Machine-learning estimates, not calculations

{"formula": "sapphire (Al2O3)", "case": "C–Li defect pair (C_O–Li_i)", "xc": "ML-HSE06", "remark": "shallow levels aren't counted", "transition level above valence band (+3/+1) [eV]": 2.47}